Estimated by a model fitted to DFT

1. wurtzite ZnO (space group P63mc), Ag on Zn's site next to a vacancy of Zn: surrogate HSE06 (remark: shallow levels aren't counted) transition level above valence band (-1/-2) 1.22 eV
2. 4H-SiC (space group P63mc, #186), Cu interstitial paired with the Si self-interstitial (Cu_i–Si_i): ML-HSE06 (remark: shallow levels aren't counted) transition level above valence band (0/-1) 2.44 eV
3. beta-Ga2O3 (space group C2/m, #12), substitutional Mo impurity at the Ga site paired with a substitutional S impurity at the O site (MoGa–SO): ML-HSE06 binding energy (positive if they attract) (between neutral defects) 0.06 eV
4. diamond cubic Si (space group Fd-3m), Pd on Si's site next to interstitial O: ML-HSE06 (remark: shallow levels aren't counted) transition level above valence band (0/-1) 0.94 eV
5. tetragonal SrTiO3, substitutional Re impurity at the Sr site paired with a substitutional Sn impurity at the Sr site (ReSr–SnSr): ML-predicted HSE06 binding energy (positive if they attract) (between neutral defects) 0.27 eV
6. alpha-Al2O3, substitutional Fe impurity at the Al site paired with a substitutional Ta impurity at the Al site (FeAl–TaAl): estimated HSE06 binding energy (positive if they attract) (Fe_Al(+1) + Ta_Al(+2) → Fe_Al–Ta_Al(+3)) -0.73 eV
7. wurtzite GaN (space group P63mc, #186), Ga-on-N antisite paired with a missing Ga atom (GaN–VGa): estimated HSE06 binding energy (positive if they attract) (between neutral defects) 6.47 eV
8. SiO2 (space group P3221), H migration by the interstitial mechanism, α-quartz, charge +1: surrogate HSE06 migration barrier 0.49 eV
9. m-HfO2, substitutional P impurity at the O site paired with a substitutional Y impurity at the Hf site (PO–YHf): ML-predicted HSE06 (remark: shallow levels aren't counted) transition level above valence band (+1/0) 2.64 eV
10. zinc-blende GaAs, v_As-mediated Cl_As diffusion, +3 charge state: ML-estimated HSE06 migration barrier 2.34 eV
11. 2H-AlN, substitutional Ba impurity at the Al site paired with a substitutional Si impurity at the Al site (BaAl–SiAl): surrogate HSE06 binding energy (positive if they attract) (Ba_Al(0) + Si_Al(+1) → Ba_Al–Si_Al(+1)) 0.51 eV
12. C (space group Fd-3m, #227), substitutional Sn impurity paired with the Cu interstitial (Sn_C–Cu_i): ML-predicted HSE06 binding energy (positive if they attract) (between neutral defects) 0.05 eV
13. CuAu-I ordered InGaAs2 (space group P-4m2, #115), substitutional Ca impurity at the In site paired with the Co interstitial (Ca_In–Co_i), ordered alloy: surrogate HSE06 binding energy (positive if they attract) (Ca_In(-1) + Co_i(+1) → Ca_In–Co_i(0)) 0.5 eV
14. hexagonal La2O3, substitutional In impurity at the La site paired with the F interstitial (In_La–F_i): estimated HSE06 (remark: shallow levels aren't counted) transition level above valence band (+1/0) 0.57 eV
15. bixbyite In2O3 (space group Ia-3, #206), substitutional As impurity at the O site paired with a missing O atom (AsO–VO): ML-HSE06 binding energy (positive if they attract) (Fermi level at the host's own trapped hole's level) -2.24 eV
16. zinc-blende SiGe (space group F-43m, #216), substitutional O impurity at the Ge site paired with the H interstitial (O_Ge–H_i), ordered alloy: ML-predicted HSE06 binding energy (positive if they attract) (O_Ge(0) + H_i(+1) → O_Ge–H_i(+1)) 2.01 eV
17. alpha-SnO (space group P4/nmm), N on O's site next to N on O's site: surrogate HSE06 binding energy (positive if they attract) (N_O(-1) + N_O(-1) → N_O–N_O(-2)) -0.19 eV
18. HfSiO4 (space group I41/amd), Ag on Hf's site next to Ga on Si's site: surrogate HSE06 binding energy (positive if they attract) (Ag_Hf(-2) + Ga_Si(-1) → Ag_Hf–Ga_Si(-3)) -0.42 eV
19. monoclinic ZrO2, Li interstitial paired with the O self-interstitial (Li_i–O_i): estimated HSE06 binding energy (positive if they attract) (Li_i(+1) + O_i(+1) → Li_i–O_i(+2)) -0.03 eV
20. orthorhombic Si2N2O, interstitial Bi (Bi_i) diffusion, neutral: estimated HSE06 migration barrier 0.91 eV
21. alpha-quartz GeO2 (space group P3121, #152), substitutional Br impurity at the O site paired with a substitutional P impurity at the Ge site (BrO–PGe): ML-predicted HSE06 (remark: shallow levels aren't counted) transition level above valence band (+2/+1) 3.74 eV
22. beta-Si3N4 (space group P63/m, #176), substitutional Zn impurity at the Si site paired with a missing N atom (ZnSi–VN): ML-HSE06 (remark: shallow levels aren't counted) transition level above valence band (-1/-2) 4.47 eV